Approximate values: calculated results with some random noise added.

With the approximate HSE06 functional, the E_bind for neutral defects (isolated defects minus complex) for a nearest-neighbor Al_Zn–Cl_O pair in B4 ZnO works out to about -1.10 eV.
The E_bind for neutral defects (isolated defects minus complex) obtained with approximate HSE06 for a nearest-neighbor V_Zn–V_Zn pair in cubic ZnS (remark: v_Zn–v_Zn(0) can rearrange into a lower defect; v_Zn–v_Zn can rearrange into a lower defect) is about 1.23 eV.
The predicted E_bind for neutral defects (isolated defects minus complex) for a nearest-neighbor Y_Ca–H_i pair in α-CaF2, using approximate HSE06, is 3.80 eV.
Here the E_bind for neutral defects (isolated defects minus complex) for a nearest-neighbor F_O–V_Si pair in zircon-type ZrSiO4 (remark: F_O–v_Si can rearrange into a lower defect; v_Si(0) can rearrange into a lower defect; the host may rearrange around v_Si(0); v_Si can rearrange into a lower defect) is given by approximate HSE06 as about 6.12 eV.
Entry for a nearest-neighbor S_N–V_Al pair in wurtzite AlN (remark: S_N–v_Al can rearrange into a lower defect; v_Al can rearrange into a lower defect): approximate HSE06 E_bind for neutral defects (isolated defects minus complex) = 6.1 eV.
We report the approximate HSE06 E_bind for neutral defects (isolated defects minus complex) for a nearest-neighbor F_O–O_i pair in α-Al2O3 (remark: F_O–O_i(0) has rearranged away from the named sites) as 5.5 eV.
For a system consisting of a nearest-neighbor Al_In–Mg_In pair in cubic In2O3, the approximate HSE06 E_bind for neutral defects (isolated defects minus complex) is 0.65 eV.
System: a nearest-neighbor S_P–Te_P pair in cubic GaP (remark: the host may rearrange around S_P–Te_P(0)); functional: approximate HSE06; E_bind for neutral defects (isolated defects minus complex): about 0.63 eV.
We report the approximate HSE06 E_bind for neutral defects (isolated defects minus complex) for a nearest-neighbor Al_Ge–Si_Ge pair in alpha-quartz GeO2 (P3121, no. 152) as about 0.1 eV.
The approximate HSE06 data give the E_bind for neutral defects (isolated defects minus complex) for a nearest-neighbor Ga_Zn–Ga_Zn pair in wurtzite ZnO as -0.86 eV.
For a nearest-neighbor Al_Hf–N_O pair in monoclinic HfO2 (P21/c, no. 14), the approximate HSE06 E_bind for neutral defects (isolated defects minus complex) is 2.0 eV.
Method: approximate HSE06; property: E_bind for neutral defects (isolated defects minus complex); structure: a vacancy of Te next to a vacancy of Te in zinc-blende CdTe (F-43m); value: -0.09 eV.
Applied to a nearest-neighbor F_O–F_O pair in θ-Al2O3, approximate HSE06 gives the E_bind for neutral defects (isolated defects minus complex) as about 1.7 eV.
[approximate HSE06] The E_bind for neutral defects (isolated defects minus complex) for a nearest-neighbor Mg_Ga–N_O pair in beta-Ga2O3 is 0.5 eV.
With approximate HSE06, the E_bind for neutral defects (isolated defects minus complex) for a nearest-neighbor O_Se–H_i pair in 2H-WSe2 (P63/mmc, no. 194) is -0.2 eV.
